{"compound": "cubic Mg₂Sn(111) on a cubic ThO₂(111) substrate", "method": "ML-r²SCAN+rVV10", "dipole potential step across the interface [eV]": 0.85}
{"compound": "K₃SbBr₆", "space_group": "P2₁/c", "method": "ML-r²SCAN+rVV10 shifted to the HSE06 gap", "α at 589 nm (direct transitions only) [per μm]": 0.0}